These notes report only estimates from a machine-learned model of what the named methods would give, not calculations or measurements. Some random noise has been added.

The ML-estimated r2SCAN number for the relaxed separation work of the Ni(111)/β-gallia-type Al2O3(100) interface after the addition of Cl at 1/3 monolayer coverage (remark: not checked against measurements) is about 0.1 J/m2.
Density functional theory with ML-estimated HSE06 puts the neutral-interstitial binding energy for the complex formed when the Co interstitial joins the vacancy-centred GaV cluster in silicon at 3.53 eV.
For the Ta2AlC/Si(001) heterointerface hosting Ge occupying one Si site (remark: an idealized interface), the ML-estimated r2SCAN segregation energy (energy change on moving the dopant from inside the semiconductor to its most stable interface site) is 0.4 eV.
Checked the ML-estimated HSE06 binding energy (energy released when two neutral defects form a neutral pair) for the nearest-neighbour configuration of Ta at an interstitial site and Mo at an interstitial site in fluorite CaF2 and got -0.07 eV.
In ML-estimated r2SCAN+rVV10, the work of separation associated with Ni(001) deposited over O at an areal density of 11.4 nm^-2 on HfO2(001) (baddeleyite structure) (remark: this method failed a lab check: a work of adhesion's change between two substrates) is about 0.62 J/m2.
The ML-estimated r2SCAN number for the interfacial segregation energy of the Ga-on-Si substitution at the interface between YGa2 and Si(111) (remark: an idealized interface) is -1.0 eV.
With the ML-estimated HSE06 functional, the neutral-state binding energy for a defect pair in SiGe (F-43m) with a single Ge vacancy next to the Ru_i defect works out to 3.6 eV.
